# A fitted model's guesses

With ML-r²SCAN, we obtain for La2RhPtAl2 (Pmc2_1) a ρλ along the worst axis of 38 ×10⁻¹⁶ Ω m².
With ML-r²SCAN, we obtain for La3MgCu8 (R3m) a ρλ along the worst axis of 24 ×10⁻¹⁶ Ω m².